Output of a DFT surrogate for real and hypothetical materials (not simulated directly).

[ML-r2SCAN meta-GGA] Y2NBr3 in P4_2/mcm: estimated bandgap energy = 3.02 eV